Output of a DFT surrogate for possibly hypothetical materials (not first-principles results):

amorphous In–Sn–O (31.2 at.% In, 7.3 at.% Sn and 61.5 at.% O); ML-r²SCAN+rVV10 (remark: a learned potential made the glass); Young's modulus 112 GPa
crystalline SrVN₂/a-HfO₂; ML-r2SCAN (remark: a learned potential made the glass; this method failed a lab check); effective work function 3.6 eV
KTa0.5Nb0.5O3/SrSnO3 on LaScO3(001); an ML model of a dielectric-dependent hybrid+SOC (remark: this method failed a lab check); electron barrier from the first layer into the second 0.5 eV
amorphous Hf–Zr–Al–Si–O (18.4 at.% Hf, 6.8 at.% Zr, 4.4 at.% Al, 4.4 at.% Si and 65.9 at.% O); ML-r²SCAN+rVV10 (remark: a learned potential made the glass); Young's modulus 135 GPa
Ba2Sr2AsPI2 (space group R-3); ML-r²SCAN+rVV10; hole mass 6 m_e
amorphous Si₀.₃₆Sb₀.₀₅S₀.₅₉; ML-r²SCAN+D3 (remark: a learned potential made the glass); predicted gap without tail states 2.5 eV
ErNi₆P₄ (space group P6̄m2); ML-r2SCAN; phonon-limited resistivity at 300 K 48 μΩ cm
amorphous Ta35Ba33Zr17Ca15 oxide; ML-r²SCAN with HSE06's shift (remark: a learned potential made the glass; this method failed a lab check); predicted Tauc gap 5.2 eV
(SeF₃)(TlF₄) (space group Cmm2); ML-r²SCAN+rVV10; bulk modulus 22 GPa
In₀.₁₈₇₅Ga₀.₈₁₂₅As₀.₆₂₅Sb₀.₃₇₅/AlₓGa₁₋ₓP (x = 0.875) heterostructure (substrate: In₀.₃₇₅Ga₀.₆₂₅As(001)); ML-HSE06+SOC (remark: this method failed a lab check); electron barrier from the first layer into the second -0.1 eV
HgₓZn₁₋ₓS (x = 0.4375)/AlAs₁₋ₓSbₓ (x = 0.3125) heterostructure (substrate: InAs₀.₆₈₇₅P₀.₃₁₂₅(001)); ML-HSE06+SOC (remark: this method failed a lab check); hole barrier from the first layer into the second -0.7 eV
Bi₃RhIn₃As₂ (space group P6̄2m); ML-r2SCAN; predicted band gap 0.0 eV
cubic cesium lead chloride (110)/tetragonal tin dioxide (100) interface; ML-r²SCAN+rVV10 with HSE06 band edges; valence offset (film less substrate) 2.9 eV
YInTeS (space group R3m); ML-HSE06, on the structure from r²SCAN+rVV10; electronic permittivity 8
film of cubic barium selenide (100) on orthorhombic AlInN₂ (100) [wurtzite (11-20)]; ML-r²SCAN+rVV10 (remark: this method failed a lab check); work of separation 0.8 J/m²
C₁₄H₂₆InO₂₀Ir₂ (space group P1̄); ML-r²SCAN+U+rVV10; hole mass 13 m_e
amorphous Al–Mg–Zr–O (25.2 at.% Al, 9.3 at.% Mg, 6.1 at.% Zr and 59.3 at.% O); ML-r²SCAN+rVV10 (remark: a learned potential made the glass); density 3.5 g/cm³
cotunnite-type magnesium hydride, interstitial H (Hᵢ), at the defect's most favorable μ limit; ML-r²SCAN with HSE06 band edges (remark: further charges may be stable); formation energy with Fermi level in mid gap 1.6 eV
Pnma YScO3(100) on Fm-3m Cu(110); ML-r²SCAN+rVV10 (remark: this method failed a lab check); work of separation 1.5 J/m²
RhPdP (space group F4̄3m); ML-r2SCAN; formation energy -0.6 eV per atom
Sc₂₀Zn₃Bi₂Au₅C₁₀ (space group P3m1); ML-r2SCAN; plasma frequency 2.2 eV
W2TcS4Se2 (space group P3m1); ML-r²SCAN+rVV10; electron effective mass 0.6 electron masses
KIr₃S₂ (space group C2/m); ML-r²SCAN+rVV10; formation energy -0.4 eV per atom
Ba₂TmReO₆ (space group Fm3̄m); ML-PBEsol; phonon-limited resistivity at 300 K 58 μΩ cm